Neural-network predictions (not first-principles results)

Within ML-r²SCAN, orthorhombic CaMg$_2$MoN$_4$ in No. 31 is found to have a maximum longitudinal piezoelectric strain constant of 13.3 pC/N.
Within ML-r²SCAN, AlNbO4 in Pnc2 is found to have a maximum longitudinal piezoelectric strain constant of 10.4 pC/N.
rhombohedral In$_7$S$_{10}$ in No. 155 was studied in ML-r²SCAN, where its maximum longitudinal piezoelectric strain constant equals 7.9 pC/N.
Within ML-r²SCAN, orthorhombic Ca$_2$YO$_3$F in No. 36 is found to have a maximum longitudinal piezoelectric strain constant of 11.5 pC/N.